## NbTeS bilayer
ML-r2SCAN+rVV10 results
remark: this method failed a lab check
work of separation: 0.38 J/m²